Predictions of a model fitted to DFT:

formula	theory	remark	W_ad (capped at 2γ_metal) [J m-2]
Rh(111) deposited on BaO(110)	ML-r2SCAN+rVV10	this method failed a lab check	1.3
Ca(001) deposited on WO2(111)	ML-r2SCAN+rVV10	this method failed a lab check	1.2
Y(0001) on ZrO2(001) (baddeleyite structure)	ML-r2SCAN+rVV10	this method failed a lab check	2.3
Pd(111) on N-ended Ta2N(−12−11) (ε-Fe2N structure)	ML-r2SCAN+rVV10	this method failed a lab check	3.8
Bi(0001) deposited on W5Si3(101)	ML-r2SCAN+rVV10	this method failed a lab check	0.6
Re(0001) deposited on Al-terminated Ti2AlN(0001)	ML-r2SCAN+rVV10	this method failed a lab check	4.3
Bi(0001) deposited on BaWO4(101)	ML-r2SCAN+rVV10	this method failed a lab check	0.25
CuPd(110) deposited on SrVO3(110)	ML-r2SCAN+rVV10	this method failed a lab check	1.2
TiN(001) deposited on Sr2TiO4(001)	ML-r2SCAN+rVV10	this method failed a lab check	1.0
RuAl(110) deposited on N-terminated Ta2N(0001)	ML-r2SCAN+rVV10	this method failed a lab check	2.9
Pt(111) deposited on Ti-terminated Ti2SnC(0001)	ML-r2SCAN+rVV10	this method failed a lab check	4.2
Os(0001) deposited on β-gallia-structured Ga2O3(100)	ML-r2SCAN+rVV10	this method failed a lab check	1.1
RuAl(110) deposited on Ti-terminated Ti2GaC(0001)	ML-r2SCAN+rVV10	this method failed a lab check	5
NiAl(110) deposited on NbN(001)	ML-r2SCAN+rVV10	this method failed a lab check	2.1
Rh(111) deposited on NaTaO3(010)	ML-r2SCAN+rVV10	this method failed a lab check	0.8
Ag(001) deposited on Li-terminated LiAlO2(101)	ML-r2SCAN+rVV10	this method failed a lab check	0.6